# Learned estimates of DFT results for possibly hypothetical materials (not first-principles results)

[ML-r2SCAN+rVV10] Nb (110) deposited on LaPO4 (001) (remark: this method failed a lab check): effective work of adhesion min(W_sep, 2γ_metal) = 1.21 J/m^2
[ML-r2SCAN+rVV10] Mo(110) on TiSi(210) (FeB structure) (remark: this method failed a lab check): effective work of adhesion min(W_sep, 2γ_metal) = 4.22 J/m^2
[ML-r2SCAN+rVV10] Sr (111) deposited on Al-terminated LiAlO2 (101) (remark: this method failed a lab check): effective work of adhesion min(W_sep, 2γ_metal) = 0.91 J/m^2
[ML-r2SCAN+rVV10] CuZn (110) deposited on Ni2B (101) (remark: this method failed a lab check): effective work of adhesion min(W_sep, 2γ_metal) = 3.37 J/m^2
[ML-r2SCAN+rVV10] Al (111) deposited on WO3 (010) (remark: this method failed a lab check): effective work of adhesion min(W_sep, 2γ_metal) = 1.24 J/m^2
[ML-r2SCAN+rVV10] K (110) deposited on β-gallia-type Ga2O3 (010) (remark: this method failed a lab check): effective work of adhesion min(W_sep, 2γ_metal) = 0.298 J/m^2
[ML-r2SCAN+rVV10] Rh(001) on Ti-ended Ti2SC(0001) (211 MAX structure) (remark: this method failed a lab check): effective work of adhesion min(W_sep, 2γ_metal) = 5.8 J/m^2
[ML-r2SCAN+rVV10] Nb (110) deposited on SnO2 (100) (remark: this method failed a lab check): effective work of adhesion min(W_sep, 2γ_metal) = 3.80 J/m^2
[ML-r2SCAN+rVV10] Mg (0001) deposited on Mg2SiO4 (100) (remark: this method failed a lab check): effective work of adhesion min(W_sep, 2γ_metal) = 0.73 J/m^2
[ML-r2SCAN+rVV10] K (110) deposited on Si-terminated CoSi (111) (remark: this method failed a lab check): effective work of adhesion min(W_sep, 2γ_metal) = 0.258 J/m^2
[ML-r2SCAN+rVV10] Sc (0001) deposited on SnO2-terminated BaSnO3 (001) (remark: this method failed a lab check): effective work of adhesion min(W_sep, 2γ_metal) = 2.96 J/m^2
[ML-r2SCAN+rVV10] W (110) deposited on B-terminated TaB2 (0001) (remark: this method failed a lab check): effective work of adhesion min(W_sep, 2γ_metal) = 5.0 J/m^2
[ML-r2SCAN+rVV10] Pb (111) deposited on O-terminated PdCoO2 (0001) (remark: this method failed a lab check): effective work of adhesion min(W_sep, 2γ_metal) = 0.96 J/m^2
[ML-r2SCAN+rVV10] Ir (111) deposited on VN (110) (remark: this method failed a lab check): effective work of adhesion min(W_sep, 2γ_metal) = 3.92 J/m^2
[ML-r2SCAN+rVV10] RuAl (110) deposited on CaO (110) (remark: this method failed a lab check): effective work of adhesion min(W_sep, 2γ_metal) = 1.74 J/m^2
[ML-r2SCAN+rVV10] Au (111) deposited on CaWO4 (001) (remark: this method failed a lab check): effective work of adhesion min(W_sep, 2γ_metal) = 0.438 J/m^2
[ML-r2SCAN+rVV10] Ni (111) deposited on Sc2Si2O7 (111) (remark: this method failed a lab check): effective work of adhesion min(W_sep, 2γ_metal) = 1.09 J/m^2
[ML-r2SCAN+rVV10] Ag (001) deposited on Pt2Si (101) (remark: this method failed a lab check): effective work of adhesion min(W_sep, 2γ_metal) = 2.28 J/m^2
[ML-r2SCAN+rVV10] TiAl (101) deposited on YSi (010) (remark: this method failed a lab check): effective work of adhesion min(W_sep, 2γ_metal) = 2.19 J/m^2
[ML-r2SCAN+rVV10] Ir (001) deposited on TiAl-terminated Ti3AlN (001) (remark: this method failed a lab check): effective work of adhesion min(W_sep, 2γ_metal) = 5.5 J/m^2
[ML-r2SCAN+rVV10] In (101) deposited on KMgF3 (110) (remark: this method failed a lab check): effective work of adhesion min(W_sep, 2γ_metal) = 0.337 J/m^2
[ML-r2SCAN+rVV10] Co (0001) deposited on W2B (101) (remark: this method failed a lab check): effective work of adhesion min(W_sep, 2γ_metal) = 4.77 J/m^2
[ML-r2SCAN+rVV10] Re (0001) deposited on IrO2 (100) (remark: this method failed a lab check): effective work of adhesion min(W_sep, 2γ_metal) = 3.90 J/m^2
[ML-r2SCAN+rVV10] Ni (111) deposited on Mo2C (110) (remark: this method failed a lab check): effective work of adhesion min(W_sep, 2γ_metal) = 4.12 J/m^2
[ML-r2SCAN+rVV10] Pt (001) deposited on HfC (001) (remark: this method failed a lab check): effective work of adhesion min(W_sep, 2γ_metal) = 3.60 J/m^2
[ML-r2SCAN+rVV10] Ta(110) on OsO2(110) (rutile structure) (remark: this method failed a lab check): effective work of adhesion min(W_sep, 2γ_metal) = 4.79 J/m^2
[ML-r2SCAN+rVV10] Na (110) deposited on NbSi2 (11−21) (remark: this method failed a lab check): effective work of adhesion min(W_sep, 2γ_metal) = 0.53 J/m^2
[ML-r2SCAN+rVV10] Pb (111) deposited on ZnF2 (110) (remark: this method failed a lab check): effective work of adhesion min(W_sep, 2γ_metal) = 0.420 J/m^2
[ML-r2SCAN+rVV10] AgMg(110) on MoN-ended MoN(11−20) (δ-MoN structure) (remark: this method failed a lab check): effective work of adhesion min(W_sep, 2γ_metal) = 2.22 J/m^2
[ML-r2SCAN+rVV10] Ru (0001) deposited on NaF (001) (remark: this method failed a lab check): effective work of adhesion min(W_sep, 2γ_metal) = 0.424 J/m^2
[ML-r2SCAN+rVV10] Ru (0001) deposited on GaN (11−20) (remark: this method failed a lab check): effective work of adhesion min(W_sep, 2γ_metal) = 2.40 J/m^2
[ML-r2SCAN+rVV10] V(110) on MgWO4(010) (wolframite structure) (remark: this method failed a lab check): effective work of adhesion min(W_sep, 2γ_metal) = 1.82 J/m^2